Properties predicted by machine learning for real and hypothetical materials (not calculations):

Crystal	Functional	Remark	Formation energy [eV/atom]
GeSbTeSe glass (atomic ratio Ge:Sb:Te:Se = 11:4:74:11)	ML-r²SCAN+D3	a learned potential made the glass	0.1
amorphous Se76La19Y5 oxynitride with 10% N	ML-DFT-r2SCAN	a learned potential made the glass	-1.9
amorphous Ga6S6Te88	ML-r²SCAN+D3	a learned potential made the glass	0.1
Si–Al–Sc–O glass (17.2 at.% Si, 13.9 at.% Al, 5.5 at.% Sc and 63.4 at.% O)	ML-DFT-r2SCAN	a learned potential made the glass	-3.1
Ti–Si–Y–O glass (18.4 at.% Ti, 10.9 at.% Si, 4.8 at.% Y and 65.9 at.% O)	ML-DFT-r2SCAN	a learned potential made the glass	-3.1
Si–Al–O–N glass (30.8 at.% Si, 6.8 at.% Al, 43.7 at.% O and 18.7 at.% N)	ML-DFT-r2SCAN	a learned potential made the glass	-2.3
Si–Al–Sc–O–N glass (19.5 at.% Si, 11.8 at.% Al, 5.5 at.% Sc, 60.1 at.% O and 3.2 at.% N)	ML-DFT-r2SCAN	a learned potential made the glass	-3.0
Al–Si–Mg–O glass (14.7 at.% Al, 13.1 at.% Si, 11.9 at.% Mg and 60.2 at.% O)	ML-DFT-r2SCAN	a learned potential made the glass	-3.0
amorphous As28Sb8Si6S36Te22	ML-r²SCAN+D3	a learned potential made the glass	-0.1
GeAsS glass (atomic ratio Ge:As:S = 15:13:72)	ML-r²SCAN+D3	a learned potential made the glass	-0.1
amorphous Si97Pt3 oxynitride with 16% N	ML-DFT-r2SCAN	a learned potential made the glass	-2.5
amorphous Al55Sb45 oxynitride with 30% N	ML-DFT-r2SCAN	a learned potential made the glass	-1.9